Estimated by a model fitted to DFT

ML-hybrid DFT (HSE06) run on wurtzite GaN [P63mc], Ca on Ga's site next to Se on N's site finished: binding energy (positive if they attract) (Fermi level at mid-gap) = 0.4 eV